Approximate values from a learned model (not simulated directly):

Task: estimate the ML-r2SCAN meta-GGA result for rhombohedral CuO12P3TiZn [R3c].
Answer: valence-band hole effective mass 2.45 m_e

Q: What does an ML model of a calculation of effective masses (r²SCAN on HSE06's structure, without spin-orbit coupling) give for orthorhombic ordered Mg0.7Zn0.3S [Pmmn]?
A: The average hole effective mass is 1.20 m_e.

Task: estimate the ML-r²SCAN+rVV10, without spin-orbit coupling, averaged at 300 K, over all directions result for cubic AgCl6Rb2Y [Fm-3m].
Answer: average hole effective mass 1.13 m_e

Task: estimate the ML-r2SCAN meta-GGA result for triclinic AlF12LiSn2 [P-1].
Answer: valence-band hole effective mass 16.6 m_e

Q: What does ML-r2SCAN meta-GGA give for As2O5 [P-1]?
A: The valence-band hole effective mass is 5.0 m_e.

Q: What does ML-r2SCAN meta-GGA give for monoclinic LaS4SiTl [P21]?
A: The valence-band hole effective mass is 1.24 m_e.

Q: What does ML-r²SCAN+U give for tetragonal CdF4Ni [I41md]?
A: The valence-band hole effective mass is 4.6 m_e.

Task: estimate the ML-r²SCAN+rVV10 result for monoclinic Ga2P2Sr [P2].
Answer: valence-band hole effective mass 0.52 m_e

Task: estimate the ML-r²SCAN+rVV10 result for Mg2SiSe4 [I-4].
Answer: valence-band hole effective mass 1.39 m_e

Task: estimate the ML-r2SCAN meta-GGA result for orthorhombic BaBiMgNbO6 [P222].
Answer: valence-band hole effective mass 2.58 m_e

Q: What does ML-r²SCAN+rVV10 give for rhombohedral CrN2 [R3m]?
A: The valence-band hole effective mass is 0.69 m_e.

Q: What does ML-r²SCAN+U give for rhombohedral Bi3CaFe3O12Ti [R3]?
A: The valence-band hole effective mass is 4.0 m_e.

Q: What does ML-r²SCAN+U give for cubic ordered Mg0.75Zn0.25Te [Pm-3m]?
A: The valence-band hole effective mass is 0.52 m_e.

Task: estimate the ML-r²SCAN+rVV10 result for monoclinic Cl2H7NS6 [P21/c].
Answer: valence-band hole effective mass 6.5 m_e

Task: estimate the ML-r²SCAN+U result for Bi2NiSiO6 [R3].
Answer: valence-band hole effective mass 3.06 m_e

Q: What does ML-r2SCAN meta-GGA give for orthorhombic CuLu2O4 [Cmce]?
A: The valence-band hole effective mass is 0.97 m_e.

Task: estimate the ML-r²SCAN+rVV10 result for triclinic C12H11BaAs2O2S [P-1].
Answer: valence-band hole effective mass 6.1 m_e

Task: estimate the ML-r²SCAN+rVV10 result for monoclinic C8H4K2O4 [P21/c].
Answer: valence-band hole effective mass 11.9 m_e

Task: estimate the ML-r²SCAN+rVV10 result for monoclinic I3TaTe [P2/c].
Answer: valence-band hole effective mass 1.28 m_e

Task: estimate the ML-r2SCAN meta-GGA result for monoclinic Mo6O24Rb8Th [C2/c].
Answer: valence-band hole effective mass 30.6 m_e

Task: estimate the ML-r2SCAN meta-GGA result for monoclinic I6O18Pr2 [P21/c].
Answer: valence-band hole effective mass 6.0 m_e

Task: estimate the ML-r²SCAN+rVV10 result for cubic ClTl [Pm-3m].
Answer: valence-band hole effective mass 0.58 m_e

Task: estimate the ML-r2SCAN meta-GGA result for SrZr(PO4)2 [P-42m].
Answer: valence-band hole effective mass 3.8 m_e

Q: What does ML-r²SCAN+rVV10 give for monoclinic Bi3ScSe6 [P21/m]?
A: The valence-band hole effective mass is 0.89 m_e.

Q: What does ML-r²SCAN+rVV10 give for triclinic CoNiS4Sn [P1]?
A: The valence-band hole effective mass is 1.93 m_e.

Task: estimate the ML-r²SCAN+rVV10 result for rhombohedral ordered K0.5Na0.5Cl [R-3m].
Answer: valence-band hole effective mass 3.5 m_e

Task: estimate the ML-r²SCAN+U result for triclinic Mn5Nb6O24Ti [P1].
Answer: valence-band hole effective mass 6.5 m_e

Q: What does ML-r²SCAN+rVV10 give for rhombohedral As2STe2 [R-3m]?
A: The valence-band hole effective mass is 0.34 m_e.

Q: What does ML-r2SCAN meta-GGA give for monoclinic O16RhSn11Sr4 [Cc]?
A: The valence-band hole effective mass is 5.0 m_e.

Q: What does ML-r²SCAN+rVV10 give for rhombohedral Bi3Na3NpS8 [R-3m]?
A: The valence-band hole effective mass is 2.49 m_e.

Q: What does ML-r2SCAN meta-GGA give for rhombohedral C2OSi2 [R-3m]?
A: The valence-band hole effective mass is 0.77 m_e.

Q: What does ML-r2SCAN meta-GGA give for Sr3PuRe2N8 [R-3m]?
A: The valence-band hole effective mass is 3.9 m_e.